Machine-learning estimates, not calculations

| formula | symmetry | system | theory | binding energy (positive if they attract) (between neutral defects) [eV] |
|---|---|---|---|---|
| rutile SnO2 | P42/mnm | one N atom in place of a host O atom as a nearest neighbour of N at a site normally held by O | ML-HSE06 | 0.32 |